Rough figures, taken from calculations and perturbed at random

approximate HSE06 run on c-Si, N substituting for Si next to a N atom at an interstitial site finished: binding energy of the neutral pair = 1.93 eV
approximate HSE06 run on polar orthorhombic HfO2, 1NN complex of one Sr atom in place of a host Hf atom with one Sr atom in place of a host Hf atom finished: complex binding energy, Sr_Hf(-2) + Sr_Hf(-2) → Sr_Hf–Sr_Hf(-4) = -0.38 eV
approximate HSE06 run on HfZrO4 (space group Pc), O monovacancy in the first coordination shell of W substituting for Hf, an ordered alloy (remark: some electrons of W_Hf–v_O(-4) may be the host's own; some electrons of W_Hf(-3) may be the host's own) finished: binding energy (attraction positive) for W_Hf(-3) + v_O(-1) → W_Hf–v_O(-4) = 1.9 eV
approximate HSE06 run on ZB GaAs, Cu at a site normally held by Ga immediately neighbouring In substituting for Ga finished: equilibrium binding energy at the valence band's top = 0.52 eV
approximate HSE06 run on 4H-SiC, substitutional Ge on the Si sublattice next to a H atom at an interstitial site finished: binding energy at E_F = mid-gap = 0.01 eV
approximate HSE06 run on monoclinic Ga2O3, N_O substitutional defect and one F atom in place of a host O atom on neighbouring sites finished: stabilization energy of the pair in F_O(+1) + N_O(0) → F_O–N_O(+1) = 0 eV
approximate HSE06 run on A-La2O3, nearest-neighbour pair of the V_O defect and N at a site normally held by O (remark: a level of N_O–v_O may be missing) finished: charge-conserving binding energy for N_O(-1) + v_O(+2) → N_O–v_O(+1) = 0.38 eV
approximate HSE06 run on C (space group Fd-3m), nearest-neighbour configuration of Ge occupying one C site and Ge occupying one C site finished: association energy for Ge_C(0) + Ge_C(0) → Ge_C–Ge_C(0) = -2.86 eV
approximate HSE06 run on wurtzite GaN, single F interstitial paired with Be substituting for Ga at nearest-neighbour distance (remark: Be_Ga–F_i(+1) can rearrange into a lower defect; Be_Ga–F_i can rearrange into a lower defect; F_i can rearrange into a lower defect) finished: fixed-charge binding energy (q = +1) = 1.78 eV
approximate HSE06 run on CuAu-type InGaAs2, nearest-neighbour pair of a single In vacancy and an empty As lattice site, an ordered alloy (remark: v_In can rearrange into a lower defect) finished: binding energy (positive if they attract) (v_As(+1) + v_In(-1) → v_As–v_In(0)) = 1.81 eV
approximate HSE06 run on orthorhombic Si2N2O, H_i-H_i complex finished: complex binding energy with E_F at mid-gap = 2.59 eV
approximate HSE06 run on cubic Y2O3 (space group Ia-3), F at a site normally held by O paired with the Ca_Y substitutional defect at nearest-neighbour distance finished: complex binding energy for total charge 0 = 0.77 eV
approximate HSE06 run on α-Al2O3, C substituting for O as a nearest neighbour of Ga occupying one Al site finished: binding energy of the pair in charge state -2 = 0.38 eV
approximate HSE06 run on alpha-quartz SiO2 (space group P3221), C in place of one O atom next to S at an O site (remark: the host may rearrange around C_O–S_O(+2)) finished: association energy for C_O(+2) + S_O(0) → C_O–S_O(+2) = 2.2 eV
approximate HSE06 run on molybdenite (MoS2) (space group P63/mmc), F on S's site next to O on S's site finished: binding energy of the neutral pair = 0.48 eV
approximate HSE06 run on wurtzite AlN (space group P63mc), Ca_Al substitutional defect paired with a single Si atom replacing Al at nearest-neighbour distance finished: equilibrium binding energy at the valence band's top = -0.33 eV
approximate HSE06 run on hafnon, HfSiO4, F occupying one O site with F occupying one O site as its nearest neighbour (remark: the host may rearrange around F_O–F_O(-2); the host may rearrange around F_O(-1)) finished: complex binding energy, F_O(-1) + F_O(-1) → F_O–F_O(-2) = -0.41 eV
approximate HSE06 run on InGaZnO4 (space group P2/m), Al_Zn-N_O pair, an ordered alloy finished: defect-pair binding energy for Al_Zn(+1) + N_O(0) → Al_Zn–N_O(+1) = -0.44 eV
approximate HSE06 run on bixbyite In2O3, substitutional Zn on the In sublattice beside a Mo atom occupying an In site finished: binding energy associated with Mo_In(+3) + Zn_In(-1) → Mo_In–Zn_In(+2) = 1.17 eV
approximate HSE06 run on rock-salt MgO, lithium at a magnesium site next to the oxygen vacancy finished: defect-pair binding energy for Li_Mg(-1) + v_O(+2) → Li_Mg–v_O(+1) = 1.28 eV
approximate HSE06 run on wurtzite ZnO (space group P63mc), N_O-Li_i pair (remark: N_O–Li_i(+4) may not be converged; the host may rearrange around N_O(+3)) finished: binding energy of the +4 complex = -0.94 eV
approximate HSE06 run on zinc-blende AlAs, C_As substitutional defect and Si on the Al sublattice on neighbouring sites finished: charge-neutral pair binding energy = 2.8 eV
approximate HSE06 run on Cu2O (space group Pn-3m), Mg replacing a Cu atom next to a H_i interstitial (remark: the host may rearrange around Mg_Cu–H_i(0)) finished: binding energy at E_F = mid-gap = 1.24 eV
approximate HSE06 run on zinc-blende InP (space group F-43m), Mg on In's site next to P on In's site finished: pair binding energy (Mg_In(-1) + P_In(+1) → Mg_In–P_In(0)) = 0.29 eV
approximate HSE06 run on antiferrodistortive SrTiO3, interstitial H and Sc substituting for Ti side by side (remark: sensitive to the host's soft mode; the perfect host can distort, which the reference lacks) finished: neutral binding energy = 3.05 eV